Machine-learning estimates, not calculations

We ran ML-predicted r²SCAN+rVV10 on Zr2InN(0001)/Pd3P2S8(0001) (remark: this method failed a lab check: work of separation) and found that its work per unit area to separate the interface into two free surfaces is 3.32 J m⁻².
When ZrH2(101)/ZrIr3(100) is calculated with ML-predicted r²SCAN+rVV10, the work per unit area to separate the interface into two free surfaces is 4.03 J m⁻².
We ran ML-predicted r²SCAN+rVV10 on α-W(110)/MgH2(101) (remark: this method failed a lab check: work of separation) and found that its work per unit area to separate the interface into two free surfaces is 2.48 J m⁻².
When Sr-terminated SrVO3(001) with a Nb(110) overlayer is calculated with ML-predicted r²SCAN+rVV10 (remark: this method has passed no lab check, and failed one on pairs that react), the reversible work per unit area to separate the interface into two free surfaces is 1.76 J m⁻².
When Ni(001) on VB(101) (CrB structure) is calculated with ML-predicted r²SCAN+rVV10 (remark: this method has passed no lab check, and failed one on pairs that react), the reversible work per unit area to separate the interface into two free surfaces is 4.71 J m⁻².
We ran ML-predicted r²SCAN+rVV10 on K2MgH4(001)/TlBiS2(01-12) and found that its work per unit area to separate the interface into two free surfaces is 0.26 J m⁻².
When BaSiO3(001)/CaMg2Sb2(10-11) is calculated with ML-predicted r²SCAN+rVV10, the work per unit area to separate the interface into two free surfaces is 0.71 J m⁻².
When hexagonal MoTe2(0001)/SiSe2(010) is calculated with ML-predicted r²SCAN+rVV10, the work per unit area to separate the interface into two free surfaces is 0.22 J m⁻².
We ran ML-predicted r²SCAN+rVV10 on Na(111)/NiSb2(010) and found that its work per unit area to separate the interface into two free surfaces is 1.46 J m⁻².
When Fdd2 Y3Ge5(011) on C2/m Al2O3(100) is calculated with ML-predicted r²SCAN+rVV10 (remark: this method failed a lab check: work of separation), the work per unit area to separate the interface into two free surfaces is 0.72 J m⁻².
We ran ML-predicted r²SCAN+rVV10 on NdPO4(001)/Ca4Bi2O(001) and found that its work per unit area to separate the interface into two free surfaces is 0.85 J m⁻².
We ran ML-predicted r²SCAN+rVV10 on Im-3m Li(110) on Amm2 KNbO3(010) (remark: this method failed a lab check: work of separation) and found that its work per unit area to separate the interface into two free surfaces is 1.62 J m⁻².